Estimated by a model fitted to DFT

Within estimated r2SCAN+rVV10, tetragonal NbP(101) covered by antifluorite Rh2P(111) is found to have a work of separation of 2.9 J/m2.
R-3 Y6WO12(01-12) on R-3m MgCN2(01-12) was studied in estimated r2SCAN+rVV10, where its work of separation equals 1 J/m2.
Within estimated r2SCAN+rVV10, tetragonal Hf5Te4(110) covered by orthorhombic IrGe(011) is found to have a work of separation of 1.8 J/m2.
cubic RbGeI3(110) covered by loellingite FeAs2(010) was studied in estimated r2SCAN+rVV10, where its work of separation equals 0.5 J/m2.
trigonal Ta2C(0001) covered by bcc Ta(110) was studied in estimated r2SCAN+rVV10, where its work of separation equals 5.8 J/m2.
P42/mnm RuO2(101) on P312 SrGeTeO6(11-20) was studied in estimated r2SCAN+rVV10 (remark: this method failed a lab check: work of separation), where its work of separation equals 1.4 J/m2.
Within estimated r2SCAN+rVV10, rock-salt NaI(100) covered by tetragonal WB(112) (remark: this method failed a lab check: work of separation) is found to have a work of separation of 0.7 J/m2.
Fm-3m Ag(110) on Pbam Pb3O4(110) was studied in estimated r2SCAN+rVV10 (remark: this method failed a lab check: work of separation), where its work of separation equals 0.9 J/m2.
Within estimated r2SCAN+rVV10, tetragonal BaTiO3(100) covered by cubic PtP2(100) is found to have a work of separation of 1.4 J/m2.
Within estimated r2SCAN+rVV10, Fm-3m Ir2P(111) on P6322 Ni3N(0001) is found to have a work of separation of 4 J/m2.
Within estimated r2SCAN+rVV10, cubic CaO(100) covered by B2 HoRh(111) (remark: this method failed a lab check: work of separation) is found to have a work of separation of 1.2 J/m2.
tetragonal YB4(100) covered by CrB-type NiB(110) was studied in estimated r2SCAN+rVV10, where its work of separation equals 3.3 J/m2.
hexagonal NbAu2(11-20) covered by tetragonal Fe2B(101) was studied in estimated r2SCAN+rVV10, where its work of separation equals 3.8 J/m2.
Within estimated r2SCAN+rVV10, I41/amd Sn(110) on F-43m AlAs(110) (remark: this method failed a lab check: work of separation) is found to have a work of separation of 0.8 J/m2.
Within estimated r2SCAN+rVV10, P6/mmm MgB2(0001) on Pnma BaI2(100) (remark: this method failed a lab check: work of separation) is found to have a work of separation of 0.5 J/m2.
P63/mmc ZrNi3(0001) on Pa-3 PdSb2(111) was studied in estimated r2SCAN+rVV10, where its work of separation equals 3 J/m2.
α-V3S(100) covered by cubic TaC(100) was studied in estimated r2SCAN+rVV10, where its work of separation equals 2.9 J/m2.
Within estimated r2SCAN+rVV10, hexagonal TaS2(0001) covered by rhombohedral As(0001) is found to have a work of separation of 0.4 J/m2.
orthorhombic SrGd2O4(001) covered by bcc Nb(100) was studied in estimated r2SCAN+rVV10 (remark: this method failed a lab check: work of separation), where its work of separation equals 2.6 J/m2.
Pnma Ru2Si(100) on P6/mmm VB2(10-11) was studied in estimated r2SCAN+rVV10, where its work of separation equals 4.2 J/m2.
Within estimated r2SCAN+rVV10, P63/mmc LiNbO2(0001) on Pnna BiNbO4(100) is found to have a work of separation of 1.1 J/m2.
rhombohedral CdCN2(01-12) covered by fcc Pb(100) was studied in estimated r2SCAN+rVV10 (remark: this method failed a lab check: work of separation), where its work of separation equals 0.5 J/m2.
Within estimated r2SCAN+rVV10, rhombohedral CuRhO2(01-12) covered by tetragonal Ba2CaWO6(001) is found to have a work of separation of 1.9 J/m2.
Cmcm ScSi(010) on R-3m RbYS2(10-14) was studied in estimated r2SCAN+rVV10 (remark: this method failed a lab check: work of separation), where its work of separation equals 1 J/m2.